Machine-learning estimates, not calculations

I4/mcm Ir3Si(101) on top of Pm-3m ZrRu(110) by surrogate r2SCAN+rVV10 → W_sep 4.85 J m⁻²
Pm-3m NbO(100) on Pa-3 CuS2(100) by surrogate r2SCAN+rVV10 → W_sep 3.81 J m⁻²
P6_3/mmc Nb2AlC(0001) on top of Fmmm Rb2P3(001) by surrogate r2SCAN+rVV10 (remark: this method failed a lab check: work of separation) → W_sep 0.51 J m⁻²
Hf(0001) on Mo5Si3(101) (W5Si3 structure) by surrogate r2SCAN+rVV10 (remark: this method has passed no lab check, and failed one on pairs that react) → W_sep 4.48 J m⁻²
Pnma GdGaO3(001) on Pnma CaSnO3(001) by surrogate r2SCAN+rVV10 → W_sep 3.45 J m⁻²
F-43m AlP(110) on top of I-42d ZnSiAs2(100) by surrogate r2SCAN+rVV10 → W_sep 0.73 J m⁻²
P6/mmm YCo5(10-10) on top of Fm-3m NbC(100) by surrogate r2SCAN+rVV10 → W_sep 3.32 J m⁻²
Pnma SrNbO3(100) on top of R-3m TlBiTe2(10-14) by surrogate r2SCAN+rVV10 (remark: this method failed a lab check: work of separation) → W_sep 1.42 J m⁻²
Fm-3m CdF2(111) on top of R-3m NaInSe2(01-12) by surrogate r2SCAN+rVV10 → W_sep 0.45 J m⁻²
Pm-3m LuPd(100) on top of Fm-3m NbN(100) by surrogate r2SCAN+rVV10 → W_sep 2.69 J m⁻²
I-42m Cu2CdGeTe4(001) on top of I4/mmm Ca4As2O(001) by surrogate r2SCAN+rVV10 → W_sep 0.8 J m⁻²
P63/mmc Tc(0001) on P63/mmc ScTe(10-10) by surrogate r2SCAN+rVV10 → W_sep 1.54 J m⁻²
Fdd2 PdF4(100) on top of P4_2/mnm GeO2(100) by surrogate r2SCAN+rVV10 → W_sep 0.45 J m⁻²
I4/mcm Ta2B(101) on top of I4_1/amd ScVO4(101) by surrogate r2SCAN+rVV10 (remark: this method failed a lab check: work of separation) → W_sep 2.56 J m⁻²
Fm-3m Rh(110) on top of I-42d CuAlTe2(110) by surrogate r2SCAN+rVV10 (remark: this method failed a lab check: work of separation) → W_sep 2.53 J m⁻²
Pnma Rb2ZnCl4(010) on Cmcm CaPtO3(110) by surrogate r2SCAN+rVV10 → W_sep 0.78 J m⁻²
F-43m ZnTe(110) on top of I-42d AgGaSe2(101) by surrogate r2SCAN+rVV10 → W_sep 0.28 J m⁻²
Cmcm TaB(010) on top of Pbca ZnAs(100) by surrogate r2SCAN+rVV10 (remark: this method failed a lab check: work of separation) → W_sep 3.03 J m⁻²
Fm-3m TiC(100) on P4/mmm Ba2Nb5O9(001) by surrogate r2SCAN+rVV10 → W_sep 2.52 J m⁻²
K(110) on IrO2(110) (rutile structure) by surrogate r2SCAN+rVV10 (remark: this method has passed no lab check, and failed one on pairs that react) → W_sep 1.7 J m⁻²
R-3m RbTmS2(10-14) on top of Fm-3m Li3Sb(111) by surrogate r2SCAN+rVV10 → W_sep 0.83 J m⁻²
Ce(111) on TiSi(210) (FeB structure) by surrogate r2SCAN+rVV10 (remark: this method has passed no lab check, and failed one on pairs that react) → W_sep 2.54 J m⁻²
R-3 ZnPdF6(01-12) on top of Cm ScAl3N4(010) [wurtzite (11-20)] by surrogate r2SCAN+rVV10 → W_sep 3.62 J m⁻²
Sn-terminated SrSnO3(010) covered by Pd(111) by surrogate r2SCAN+rVV10 (remark: this method failed a lab check: a work of adhesion's change between two substrates) → W_sep 1.8 J m⁻²
C2/m Nb2Se(100) on top of P-4m2 HgCdTe2(100) [zincblende (110)] by surrogate r2SCAN+rVV10 (remark: this method failed a lab check: work of separation) → W_sep 1.09 J m⁻²
P4/mmm CuAu(101) on top of Pnma PtSi(101) by surrogate r2SCAN+rVV10 → W_sep 2.49 J m⁻²
Fm-3m Ag(100) on top of P6/mmm YB2(11-20) by surrogate r2SCAN+rVV10 → W_sep 2 J m⁻²
Cmcm CaTi2O4(010) on top of Pm-3m YZn(100) by surrogate r2SCAN+rVV10 → W_sep 2.45 J m⁻²
P63/mmc GaS(0001) on R-3m Ge4As2Te7(0001) by surrogate r2SCAN+rVV10 → W_sep 0.23 J m⁻²
Pnnm NiSb2(110) on top of Pm-3m Pd3Sn(110) by surrogate r2SCAN+rVV10 → W_sep 2.65 J m⁻²
Fm-3m PbF2(111) on top of R3m InSe(0001) by surrogate r2SCAN+rVV10 → W_sep 0.33 J m⁻²
R-3m MoB2(10-11) on P4/mmm FeNi(001) by surrogate r2SCAN+rVV10 → W_sep 5.49 J m⁻²